A fitted model's guesses for real and hypothetical materials.

amorphous Si14Ge7In42Se37 by ML-r2SCAN (remark: a learned potential made the glass) => static relative permittivity 22.9
amorphous Ge46As19Se21W14 by ML-r2SCAN (remark: a learned potential made the glass) => static relative permittivity 20.4
melt-quenched amorphous AlHfTiBiO$_x$ (Al:Hf:Ti:Bi = 36:33:17:14) by ML-r2SCAN (remark: a learned potential made the glass) => static relative permittivity 17.5
melt-quenched amorphous HfNbAlO$_x$ (Hf:Nb:Al = 69:17:14) by ML-r2SCAN (remark: a learned potential made the glass) => static relative permittivity 18.6
melt-quenched amorphous ZrMgO$_x$ (Zr:Mg = 63:37) by ML-r2SCAN (remark: a learned potential made the glass) => static relative permittivity 19.9
melt-quenched amorphous As–Sb–Se (28 at.% As, 35 at.% Sb and 37 at.% Se) by ML-r2SCAN (remark: a learned potential made the glass) => static relative permittivity 26.1
melt-quenched amorphous yttrium phosphorus oxide (P/(Y+P) = 0.21) by ML-r2SCAN (remark: a learned potential made the glass) => static relative permittivity 15.1
melt-quenched amorphous Si–Se–S (31 at.% Si, 28 at.% Se and 41 at.% S) by ML-r2SCAN (remark: a learned potential made the glass) => static relative permittivity 4.98
amorphous Si50Al29Zr13Ni8 oxide by ML-r2SCAN (remark: a learned potential made the glass) => static relative permittivity 6.73
melt-quenched amorphous Ge–Sb–Se (19 at.% Ge, 21 at.% Sb and 60 at.% Se) by ML-r2SCAN (remark: a learned potential made the glass) => static relative permittivity 16.7
melt-quenched amorphous Ta–Sb–Se (31 at.% Ta, 32 at.% Sb and 37 at.% Se) by ML-r2SCAN (remark: a learned potential made the glass) => static relative permittivity 23.5
melt-quenched amorphous As–Te–Se (23 at.% As, 42 at.% Te and 35 at.% Se) by ML-r2SCAN (remark: a learned potential made the glass) => static relative permittivity 21.1
melt-quenched amorphous GaWSnO$_x$ (Ga:W:Sn = 44:28:28) by ML-r2SCAN (remark: a learned potential made the glass) => static relative permittivity 11.3
melt-quenched amorphous SiYTaO$_x$ (Si:Y:Ta = 38:38:24) by ML-r2SCAN (remark: a learned potential made the glass) => static relative permittivity 12.1
melt-quenched amorphous AlYTaO$_x$ (Al:Y:Ta = 69:24:7) by ML-r2SCAN (remark: a learned potential made the glass) => static relative permittivity 11.8
melt-quenched amorphous SiMgZrO$_x$ (Si:Mg:Zr = 56:40:4) by ML-r2SCAN (remark: a learned potential made the glass) => static relative permittivity 6.81
amorphous Co54Y46 oxide by ML-r2SCAN (remark: a learned potential made the glass) => static relative permittivity 17.1
melt-quenched amorphous Ta–Sb–S (21 at.% Ta, 54 at.% Sb and 25 at.% S) by ML-r2SCAN (remark: a learned potential made the glass) => static relative permittivity 30.0
melt-quenched amorphous SnMgSiZnO$_x$ (Sn:Mg:Si:Zn = 67:13:10:10) by ML-r2SCAN (remark: a learned potential made the glass) => static relative permittivity 13.2
amorphous Zr43Hf37Sr20 oxynitride with 50% N by ML-r2SCAN (remark: a learned potential made the glass) => static relative permittivity 22.6
amorphous As12Sn11S77 by ML-r2SCAN (remark: a learned potential made the glass) => static relative permittivity 8.0
melt-quenched amorphous YSiAlLaO$_x$ (Y:Si:Al:La = 45:43:7:5) by ML-r2SCAN (remark: a learned potential made the glass) => static relative permittivity 11.5
amorphous In27Ge4Se69 by ML-r2SCAN (remark: a learned potential made the glass) => static relative permittivity 16.6
melt-quenched amorphous Ge–Sb–S (9 at.% Ge, 15 at.% Sb and 76 at.% S) by ML-r2SCAN (remark: a learned potential made the glass) => static relative permittivity 9.4
amorphous Si68Y17Al15 oxide by ML-r2SCAN (remark: a learned potential made the glass) => static relative permittivity 6.28
amorphous Si71Hf15Ti14 oxide by ML-r2SCAN (remark: a learned potential made the glass) => static relative permittivity 6.09
melt-quenched amorphous silicon boron lithium oxide (B/(Si+B+Li) = 0.12, Li/(Si+B+Li) = 0.1) by ML-r2SCAN (remark: a learned potential made the glass) => static relative permittivity 4.20
melt-quenched amorphous Bi–Ga–Ge–Se (33 at.% Bi, 13 at.% Ga, 27 at.% Ge and 27 at.% Se) by ML-r2SCAN (remark: a learned potential made the glass) => static relative permittivity 28.2
melt-quenched amorphous tantalum titanium germanium oxide (Ti/(Ta+Ti+Ge) = 0.14, Ge/(Ta+Ti+Ge) = 0.07) by ML-r2SCAN (remark: a learned potential made the glass) => static relative permittivity 18.9
melt-quenched amorphous Ge–As–Se (35 at.% Ge, 7 at.% As and 58 at.% Se) by ML-r2SCAN (remark: a learned potential made the glass) => static relative permittivity 11.8
melt-quenched amorphous Si–N–O–H (22 at.% Si, 56 at.% N, 6 at.% O and 16 at.% H, mass density 2.879 g cm⁻³) by ML-r2SCAN (remark: a learned potential made the glass) => static relative permittivity 6.35
amorphous Ni68Si32 oxynitride with 33% N by ML-r2SCAN (remark: a learned potential made the glass) => static relative permittivity 10.6